ML-r2SCAN predicts that Zr₅Sn₃Re₄Si₆(010) surface in Amm2 has an E_vac − EF of 4.30 eV.
ML-r2SCAN+rVV10 predicts that Fm-3m Ag(100) on Fm-3m Co2FeAl(100) (remark: this method failed a lab check) has a work of separation (WoS) of 2.80 J/m2.